Predictions of a model fitted to DFT for possibly hypothetical materials (not simulated directly)

crystal  functional  ΔG_seg (bulk → GB) [eV]
ruthenium containing dissolved gallium at 500 kelvin  ML-r2SCAN meta-GGA  -0.53
molybdenum containing dissolved oxygen at 700 kelvin  ML-r2SCAN meta-GGA  -2.66
molybdenum containing dissolved vanadium at 400 kelvin  ML-r2SCAN meta-GGA  -0.05
copper containing dissolved beryllium at 650 kelvin  ML-r2SCAN meta-GGA  -0.40
nickel containing dissolved vanadium at 650 kelvin  ML-r2SCAN meta-GGA  -0.19
cobalt containing dissolved zirconium at 500 kelvin  ML-r2SCAN meta-GGA  -1.00
aluminum containing dissolved rhenium at 500 kelvin  ML-r2SCAN meta-GGA  -0.30
copper containing dissolved thallium at 500 kelvin  ML-r2SCAN meta-GGA  -0.75
tantalum containing dissolved bromine at 550 kelvin  ML-r2SCAN meta-GGA  -1.57
tantalum containing dissolved aluminum at 550 kelvin  ML-r2SCAN meta-GGA  -0.62
molybdenum containing dissolved oxygen at 550 kelvin  ML-r2SCAN meta-GGA  -2.69
molybdenum containing dissolved selenium at 600 kelvin  ML-r2SCAN meta-GGA  -1.47
B in Rh at 600 K  ML-r2SCAN meta-GGA  -1.18
Ta in Al at 400 K  ML-r2SCAN meta-GGA  -0.33
Mg in Pt at 550 K  ML-r2SCAN meta-GGA  0.02
nickel containing dissolved germanium at 500 kelvin  ML-r2SCAN meta-GGA  -0.38
molybdenum containing dissolved oxygen at 500 kelvin  ML-r2SCAN meta-GGA  -2.69
iridium containing dissolved nitrogen at 550 kelvin  ML-r2SCAN meta-GGA  -1.19
Ba in Cu at 700 K  ML-r2SCAN meta-GGA  -2.29
palladium containing dissolved thallium at 850 kelvin  ML-r2SCAN meta-GGA  -0.25
aluminum containing dissolved chlorine at 400 kelvin  ML-r2SCAN meta-GGA  -1.40
aluminum containing dissolved thallium at 800 kelvin  ML-r2SCAN meta-GGA  -0.74
Mn in W at 550 K  ML-r2SCAN meta-GGA  -0.66
copper containing dissolved indium at 900 kelvin  ML-r2SCAN meta-GGA  -0.54